ML-r²SCAN predicts that La<sub>2</sub>Mn<sub>10</sub>V<sub>2</sub>Sn<sub>3</sub>Pd<sub>17</sub> (No. 35) has an E<sub>f</sub> of -0.5 eV/atom. ML-r²SCAN+rVV10 predicts that Cu<sub>6</sub>V<sub>2</sub>SeS<sub>7</sub> (No. 109) has an E<sub>f</sub> of -0.6 eV/atom. ML-r²SCAN predicts that Sr<sub>2</sub>ZrTiO<sub>6</sub> (No. 148) has an E<sub>f</sub> of -3.5 eV/atom. ML-r²SCAN gives Li<sub>2</sub>TlSn<sub>3</sub>H<sub>12</sub>Ir<sub>2</sub> (No. 164) an E<sub>f</sub> of -0.2 eV/atom.